Machine-learning estimates for real and hypothetical materials

TlMo4S8 (F-43m) | ML-r2SCAN | separation of the two highest valence bands in the VBM spin channel 0.047 eV
EuC2O2Br2 (R3c) | ML-r2SCAN | separation of the two highest valence bands in the VBM spin channel 0.001 eV